Estimates, from a fitted model

Table. ML-estimated thermal conductivity [W m⁻¹ K⁻¹].
LaSm$_{2}$Sn$_{2}$HO$_{8}$: 1.6
yttrium hafnium sulfide Y$_{2}$Hf$_{2}$S$_{7}$: 1.1
Nb2ZnS6 [C2/m]: 2.7
Fe1.9Mg0.1GeSe4: 2.1
indium tin oxide In$_{1.18}$Sn$_{0.82}$O$_{3.104}$: 4.3
Hf$_{5}$AlPd$_{4}$ intermetallic: 13
Mg8Sn3Si: 3.8
P$_{0.85}$As$_{0.15}$: 12